Estimated by a model fitted to DFT

Crystal & Functional & Remark & Work of separation [J/m²] \\
\hline
GaGeTe(0001)/Nd$_2$O$_2$S(0001) stack & surrogate r2SCAN+rVV10 & - & 0.4 \\
Fm-3m HfN(100) on F-43m AlSb(100) & surrogate r2SCAN+rVV10 & this method failed a lab check: work of separation & 1.8 \\
R-3m PtCoO2(11-20) on Fm-3m LiH(100) & surrogate r2SCAN+rVV10 & this method failed a lab check: work of separation & 1.9 \\
Hf$_3$Si$_2$(100)/Ge(111) stack & surrogate r2SCAN+rVV10 & this method failed a lab check: work of separation & 2.8 \\
YSi(010)/Bi$_2$O$_2$Se(101) stack & surrogate r2SCAN+rVV10 & this method failed a lab check: work of separation & 1.4 \\
Pt$_3$Ge(101)/Sb$_2$TeSe$_2$(0001) stack & surrogate r2SCAN+rVV10 & this method failed a lab check: work of separation & 0.9 \\
Fddd TiSi2(001) on Pbca PdSe2(001) & surrogate r2SCAN+rVV10 & this method failed a lab check: work of separation & 1.6 \\
NdHg(111)/NaHoS$_2$(10-14) stack & surrogate r2SCAN+rVV10 & this method failed a lab check: work of separation & 1.2 \\
SrS(100)/PbF$_2$(111) stack & surrogate r2SCAN+rVV10 & - & 0.6 \\
Pnma YAlO3(100) on P21/m HfSe3(001) & surrogate r2SCAN+rVV10 & - & 0.5 \\
R-3m PtCoO2(0001) on P63/mmc Tm(0001) & surrogate r2SCAN+rVV10 & - & 6.7 \\
FeAl$_3$Si$_2$(001)/LaOCl(001) stack & surrogate r2SCAN+rVV10 & this method failed a lab check: work of separation & 0.4 \\